Output of a DFT surrogate:

Crystal & Symmetry & Functional & C$_{abs}$/V of a small sphere in water (700–1350 nm) [μm²/μm³] \\
\hline
MnB & P3$_1$, trigonal & ML-DFT-r2SCAN & 4.04 \\
Na$_2$Zr$_4$C$_3$Bi$_3$ & P-3m1, trigonal & ML-DFT-r2SCAN & 6.03 \\
Y$_2$PtSi$_2$ & C2/m, monoclinic & ML-DFT-r2SCAN & 6.51 \\
Ba$_4$Au$_3$Ge & Pmm2, orthorhombic & ML-DFT-r2SCAN & 8.7 \\
Nb$_3$In$_6$FeSi$_9$Ir$_{14}$ & Pmmm, orthorhombic & ML-DFT-r2SCAN & 4.60 \\
In$_3$SnAs$_4$ & I4/mmm, tetragonal & ML-r2SCAN+rVV10 & 6.82 \\
La$_2$NbIr$_4$Ge$_3$ & P-4m2, tetragonal & ML-DFT-r2SCAN & 5.45 \\
CeHfVNiI & P6$_3$/mmc, hexagonal & ML-DFT-r2SCAN & 5.29 \\
Ba$_3$La$_3$MgB$_8$ & R-3m, rhombohedral & ML-r2SCAN+rVV10 & 8.8 \\
Sc4ZrPt5 & P4/mmm & ML-DFT-r2SCAN & 5.41 \\
ScTa3Al2 & P-3m1 & ML-DFT-r2SCAN & 4.41 \\
Ca2Ag3Si & Fmmm & ML-DFT-r2SCAN & 5.53 \\